Surrogate-model predictions

NiB(110) [Cmcm] grown on V8N(110) [P4_2/mnm] was studied in estimated r2SCAN+rVV10, where its work of separation per unit area equals 5.8 J m⁻².

NbRu(101) [P4/mmm] grown on ZrCoBi(100) [F-43m] was studied in estimated r2SCAN+rVV10 (remark: this method failed a lab check: work of separation), where its work of separation per unit area equals 3.1 J m⁻².

Within estimated r2SCAN+rVV10, InTe(100) [Fm-3m] grown on LiTl(100) [Pm-3m] is found to have a work of separation per unit area of 1 J m⁻².

Within estimated r2SCAN+rVV10, Fm-3m CaTe(100) on Fd-3m ZnAl2S4(100) is found to have a work of separation per unit area of 0.3 J m⁻².

Cs2SnCl6(110) [Fm-3m] grown on Cu2O(110) [Pn-3m] was studied in estimated r2SCAN+rVV10, where its work of separation per unit area equals 0.4 J m⁻².

Within estimated r2SCAN+rVV10, Pt2Si(112) [I4/mmm] grown on Mg2NF(101) [I4_1/amd] (remark: this method failed a lab check: work of separation) is found to have a work of separation per unit area of 1.4 J m⁻².

Tm2O2S(0001) [P-3m1] grown on CsS(101) [Immm] was studied in estimated r2SCAN+rVV10, where its work of separation per unit area equals 0.3 J m⁻².

MgB2(0001) [P6/mmm] grown on TiC(100) [Fm-3m] was studied in estimated r2SCAN+rVV10, where its work of separation per unit area equals 3.8 J m⁻².

Within estimated r2SCAN+rVV10, P63/mmc Nb2GaC(0001) on P63/mmc SrCuAs(10-12) (remark: this method failed a lab check: work of separation) is found to have a work of separation per unit area of 2.6 J m⁻².

Within estimated r2SCAN+rVV10, TiRu(100) [Pm-3m] grown on BeAl2O4(010) [Pnma] (remark: this method failed a lab check: work of separation) is found to have a work of separation per unit area of 1.9 J m⁻².

Ta2O5(100) [C2/c] grown on RhF3(01-12) [R-3c] was studied in estimated r2SCAN+rVV10, where its work of separation per unit area equals 1.4 J m⁻².

Within estimated r2SCAN+rVV10, CuAu(101) on BiOCl(001) (matlockite structure) (remark: this method failed a lab check: a work of adhesion's change between two substrates) is found to have an interface separation energy of 0.4 J m⁻².

Within estimated r2SCAN+rVV10, Fd-3m LaMg2(111) on Fm-3m NdSb(100) is found to have a work of separation per unit area of 1.3 J m⁻².

Within estimated r2SCAN+rVV10, Ta3B2(111) [P4/mbm] grown on Nb3Si2(100) [P4/mbm] is found to have a work of separation per unit area of 4.7 J m⁻².

RbLuS2(10-14) [R-3m] grown on Ca2AsI(0001) [R-3m] was studied in estimated r2SCAN+rVV10, where its work of separation per unit area equals 0.2 J m⁻².

TiC(100) [Fm-3m] grown on V2AlC(0001) [P6_3/mmc] was studied in estimated r2SCAN+rVV10, where its work of separation per unit area equals 4.3 J m⁻².

R3m GeTe(11-20) on Fm-3m CrN(100) was studied in estimated r2SCAN+rVV10, where its work of separation per unit area equals 0.9 J m⁻².

Cmcm TaB(111) on P63/mmc MoS2(0001) was studied in estimated r2SCAN+rVV10 (remark: this method failed a lab check: work of separation), where its work of separation per unit area equals 1 J m⁻².

Ho(0001) [P6_3/mmc] grown on RbNdS2(0001) [R-3m] was studied in estimated r2SCAN+rVV10 (remark: this method failed a lab check: work of separation), where its work of separation per unit area equals 0.4 J m⁻².

Rb2Se(111) [Fm-3m] grown on MgO2H2(0001) [P-3m1] was studied in estimated r2SCAN+rVV10, where its work of separation per unit area equals 0.3 J m⁻².

Pm-3m ScAl3(100) on R32 Ni3Se2(01-12) was studied in estimated r2SCAN+rVV10, where its work of separation per unit area equals 1.9 J m⁻².

ScB2(11-20) [P6/mmm] grown on Tc(0001) [P6_3/mmc] was studied in estimated r2SCAN+rVV10, where its work of separation per unit area equals 4.7 J m⁻².

Co(100) [Fm-3m] grown on SrMg2Bi2(10-11) [P-3m1] was studied in estimated r2SCAN+rVV10 (remark: this method failed a lab check: work of separation), where its work of separation per unit area equals 1.4 J m⁻².

Pm-3m LaSn3(110) on Fm-3m Al(110) was studied in estimated r2SCAN+rVV10, where its work of separation per unit area equals 1.4 J m⁻².

Mo3Al2C(110) [P4_132] grown on SrTiO3(110) [Pm-3m] was studied in estimated r2SCAN+rVV10 (remark: this method failed a lab check: work of separation), where its work of separation per unit area equals 1.9 J m⁻².

AuZn(110) [Pm-3m] grown on BP(100) [F-43m] was studied in estimated r2SCAN+rVV10 (remark: this method failed a lab check: work of separation), where its work of separation per unit area equals 2.1 J m⁻².